Estimates from a network trained on simulations for materials that may not exist:

[ML-r²SCAN] BaHf2S4(201) slab [P21/m, monoclinic]: work function = 2.8 eV